Surrogate-model predictions.

ML-HSE06 run on Ag3AuSe2 in I4_132, point defect Ni_Ag (remark: further charges may be stable) finished: (+1/0) level relative to the valence band maximum = 0.39 eV